Estimates, from a fitted model

# ML-estimated bandgap [electron-volts]; ML-estimated thermal conductivity [W/(cm K)]; ML-estimated formation enthalpy [eV/atom]
Lu4Sn3O12: 4.76, 0.022, -2.99
Cs3Zr3Te11: 0.69, 0.0069, -0.96
CuAl0.92Cr0.08O2: 3.42, 0.059, -2.33
Pb2Ti4Se9F2: 0.70, 0.008, -1.35
Al0.27In0.73P: 2.03, 0.12, -0.46
GaH6BrO4: 5.36, 0.017, -1.25
KLaTa2O7: 3.87, 0.019, -3.21
Ta2Cu2O7 (Fd-3m): 2.33, 0.031, -2.26
GdInHg2O5: 2.63, 0.024, -1.79
Ba2Zr5.98Ge0.02BCl17: 1.64, 0.011, -2.19
Sr3W2O9: 3.95, 0.018, -2.87
Au0.01Cu0.99P2: 1.48, 0.028, -0.19
AlTa0.12P0.88Se4: 2.11, 0.017, -0.55
Ba3B0.49Sb1.51S6: 2.31, 0.0068, -1.51
Na0.4K1.6S: 2.54, 0.025, -1.32
GaIn0.92Sc0.08O3: 3.78, 0.10, -2.16
AlN0.9Sb0.1: 3.76, 0.18, -1.42
GaAgSnSe4: 1.57, 0.008, -0.49
Ba2TmAsO6: 4.56, 0.036, -3.03
SbF5: 6.38, 0.026, -2.26
Rb2BaCu2Ge2S7: 2.42, 0.0060, -1.07
PdSi0.1Ge0.9O3: 2.44, 0.09, -1.45
Gd4Se3O4 (#38): 1.81, 0.029, -3.00
ZrCdO3: 4.31, 0.052, -2.81